Machine-learning estimates, not calculations

{"compound": "I4122 CdAs2(100) on P-3m1 CaCd2Sb2(0001)", "method": "ML-estimated r2SCAN+rVV10", "W_sep [J/m^2]": 0.85}